Ge–La–O–N glass (21.1 at.% Ge, 18.7 at.% La, 39.7 at.% O and 20.4 at.% N); an ML model of a learned potential; ρ: 5.30 g/cm^3
amorphous S24Si15Ge11Te42Se8; an ML model of a learned potential; ρ: 3.92 g/cm^3
SiSbTeS glass (atomic ratio Si:Sb:Te:S = 33:8:37:22); an ML model of a learned potential; ρ: 3.56 g/cm^3
amorphous Ge23As14S63; an ML model of a learned potential; ρ: 2.65 g/cm^3
GeAsTeSeS glass (atomic ratio Ge:As:Te:Se:S = 7:11:52:6:24); an ML model of a learned potential; ρ: 4.70 g/cm^3
GeAsSeS glass (atomic ratio Ge:As:Se:S = 21:5:54:20); an ML model of a learned potential; ρ: 3.55 g/cm^3
amorphous Ge28Si8Se64; an ML model of a learned potential; ρ: 3.90 g/cm^3
amorphous Se93Sr7 oxide; an ML model of a learned potential; ρ: 3.76 g/cm^3